These calculated values have been blurred a little, so none is exact.

The value we adopt for the approximate HSE three-dimensional migration energy of diffusion of the Te_Si-V_Si complex in diamond-cubic Si (q=0, unpaired electrons: 2) (remark: If the spin changes on the way, to 0 unpaired electrons, the barrier in r2SCAN could be as low as 1.95 eV; If the spin changes on the way, to 0 unpaired electrons, the barrier in HSE06 could be as low as 1.97 eV) is 2.21 eV.
The entry for Hf_i migration in α-quartz GeO2 (q=+4) records the approximate r²SCAN Em along [0 0 1] as 0.8 eV.
Based on approximate HSE, the Em along [0 0 1] for La_i migration in β-Si3N4 (q=+3) is estimated at 0.3 eV.
The E_mig within the (0 0 1) plane that approximate r²SCAN assigns to Si migration by the interstitial mechanism in WS2 (P63/mmc, bulk 2H, charge 0) is 0.30 eV.
Checked the approximate HSE E_mig within the (1 0 0) plane for H_i migration in monoclinic HfO2 (q=+1) and got 0.57 eV.
System: Cu migration by the interstitial mechanism in Y3Al5O12 (Ia-3d, garnet, charge +1); functional: approximate r²SCAN; three-dimensional migration energy: about 0.3 eV.
Density functional theory with approximate HSE puts the three-dimensional migration energy for diffusion of the Ti_Cd-V_Cd complex in zinc-blende CdTe (q=0) at about 1.2 eV.
As for F migration by the interstitial mechanism in SiC (P63mc, 4H, charge +1), the E_mig within the (0 0 1) plane with approximate HSE comes out at about 2.3 eV.
As for diffusion of the N_O-V_O complex in rock-salt MgO (q=-1), the three-dimensional migration energy with approximate r²SCAN comes out at 5.6 eV.
Our approximate r²SCAN estimate of the three-dimensional migration energy for Co_i migration in fluorite-type CaF2 (q=+1, unpaired electrons: 2) is about 1.98 eV.
The approximate HSE prediction for the E_mig within the (0 0 1) plane of diffusion of the B_La-V_La complex in hexagonal La2O3 (q=-3) is about 0.94 eV.
The value we adopt for the approximate HSE E_mig within the (0 0 1) plane of Ge_i migration in hexagonal BN (q=0, unpaired electrons: 2) is 0.08 eV.
Evaluating the E_mig within the (0 0 1) plane for diffusion of the Sn_Si-V_Si complex in 4H-SiC (q=-2, unpaired electrons: 2) with approximate HSE gives about 3.17 eV.
